A fitted model's guesses for known or invented materials (not calculations).

[ML-r²SCAN+rVV10] Si6H7BrN2O3Sr(100) slab in P21/c: surface energy per unit area = 0.16 J/m²
[ML-r²SCAN+rVV10] hexagonal Co(0001)/β-Ta2N(11-2-1) interface (remark: this method failed a lab check): work of separation = 4.27 J/m²
[ML-r2SCAN meta-GGA] NiFe6TiO12 in R3c: bulk modulus = 202 GPa
[ML-r²SCAN+rVV10] NaCl-type NdN(100)/trigonal BaSb2O6(10-12) interface (remark: this method failed a lab check): work of separation = 1.35 J/m²